Estimated by a model fitted to DFT

Crystal; Space group; System; Method; Remark; Result
wurtzite ZnO; P63mc; Ga_Zn substitutional defect immediately neighbouring B occupying one Zn site; estimated HSE06; -; binding energy (Fermi level at mid-gap) -0.47 eV
Ge; Fd-3m; Re on the Ge site paired with a Ge vacancy [-2], diamond-cubic; estimated r2SCAN; -; migration barrier 1.54 eV
SiC; -; interstitial Re carrying total charge 0, 3C; ML-estimated r2SCAN; -; rate-limiting migration barrier 1.77 eV
alpha-Al2O3; R-3c; C_i interstitial beside carbon at an aluminum site; ML-predicted HSE06; shallow levels aren't counted; transition level for +5/+3 relative to the VBM 1.1 eV
monoclinic ZrO2; -; nearest-neighbor pair of substitutional Si on the O sublattice and Ge substituting for Zr; surrogate HSE06; -; binding energy of the neutral pair 2.3 eV
monoclinic HfO2; -; N_i [+3]; surrogate r2SCAN; -; activation energy for migration 1.86 eV
InGaZnO4; P2/m; Sb_In substitution next to the gallium vacancy, an ordered alloy; ML-estimated HSE06; -; fixed-charge binding energy (q = 0) 1.49 eV
cubic GaAs; -; C_i interstitial beside Se replacing an As atom; ML-estimated HSE06; -; binding energy (positive if they attract) (Fermi level at mid-gap) 0.29 eV
zinc-blende InP; F-43m; S at a P site paired with a C_i interstitial; ML-predicted HSE06; shallow levels aren't counted; 0/-1 level, VBM-referenced 1.26 eV
WSe2; P63/mmc; H(i) in charge state -1, bulk 2H; surrogate r2SCAN; -; energy barrier for diffusion (excluding formation) 0.97 eV
quartz (SiO2); P3221; As-on-Si substitution with the Ba-on-Si substitution as its nearest neighbour; ML-predicted HSE06; -; binding energy of the +2 complex 0.41 eV
LiTaO3; -; interstitial Sn [+4], rhombohedral; estimated r2SCAN; -; rate-limiting migration barrier 3.21 eV
hexagonal La2O3; -; nearest-neighbor pair of a Se atom occupying an O site and Hf at a La site; ML-estimated HSE06; -; binding energy for E_F pinned at the conduction band's bottom 0.84 eV
HfZrO4; Pc; nearest-neighbor pair of an extra, interstitial Be atom and substitutional Na on the Zr sublattice, an ordered alloy; ML-estimated HSE06; -; binding energy with pair and constituents neutral 7.4 eV
bixbyite Y2O3; -; Ta_Y-Fe_i complex; ML-HSE06; shallow levels aren't counted; transition level above valence band (+5/+4) 0.79 eV
Sc2O3; Ia-3; interstitial As diffusion, bixbyite, charge +3; ML-predicted r2SCAN; -; migration barrier 1.94 eV
β-Si3N4; -; interstitial Te atom, q = +1; ML-r2SCAN; -; activation energy for migration 0.25 eV
HfSiO4; I41/amd; complex of a W atom occupying a Hf site and interstitial Be; estimated HSE06; -; binding energy with pair and constituents neutral 1.45 eV
beta-Ga2O3; -; Y_Ga-Li_i complex; estimated HSE06; -; binding energy of the complex formed via Y_Ga(0) + Li_i(+1) → Y_Ga–Li_i(+1) 0.07 eV
rutile TiO2; -; nearest-neighbor pair of a N interstitial and an extra, interstitial Fe atom; ML-estimated HSE06; -; binding energy for all-neutral constituents 1.52 eV
w-AlN; -; one Mg atom in place of a host Al atom in the first coordination shell of a single As atom replacing N; estimated HSE06; shallow levels aren't counted; ε(+1/0) referenced to the valence band edge 1.38 eV
diamond cubic Si; Fd-3m; first-neighbour pair formed by Au on the Si sublattice and Pt substituting for Si; ML-predicted HSE06; shallow levels aren't counted; ε(-1/-2) referenced to the valence band edge 1.04 eV
C; Fd-3m; N_i interstitial next to a nickel atom at an interstitial site; estimated HSE06; -; binding energy, neutral complex from neutral partners 2.44 eV
fcc Rh; -; F(Rh) diffusing via V(Rh); ML-r2SCAN; -; diffusion barrier 1.14 eV
ZnTe; -; mobile interstitial Sn in the +1 charge state, zinc-blende; ML-HSE06; -; diffusion barrier 0.86 eV
GaSb; F-43m; W migration by the vacancy mechanism, zinc-blende, on Ga's site, paired with a vacancy of Ga, charge -2; estimated r2SCAN; -; migration barrier 2 eV
wurtzite GaN; -; complex of Lu at a site normally held by Ga and interstitial Cu at nearest-neighbour separation; ML-HSE06; -; stabilization energy of the pair in Lu_Ga(0) + Cu_i(+2) → Lu_Ga–Cu_i(+2) 0.23 eV
rutile GeO2; -; nearest-neighbor pair of zirconium substituting for germanium and aluminum replacing a germanium atom; ML-estimated HSE06; -; equilibrium binding energy at the conduction band's bottom 0.03 eV
zinc-blende ZnS; -; Si at a Zn site next to interstitial Cu; ML-HSE06; shallow levels aren't counted; transition level above valence band (+3/+1) 1.54 eV
BN; F-43m; complex of a Hf_B substitution and substitutional O on the N sublattice; ML-predicted HSE06; -; binding energy (positive if they attract) (between neutral defects) 3.01 eV
zinc-blende AlAs; -; N_int in charge state -3; ML-predicted r2SCAN; -; diffusion barrier 1.57 eV
zinc-blende SiGe; F-43m; Pt_Ge substitution beside C substituting for Si, an ordered alloy; ML-HSE06; -; binding energy (positive if they attract) (C_Si(0) + Pt_Ge(-1) → C_Si–Pt_Ge(-1)) 0.43 eV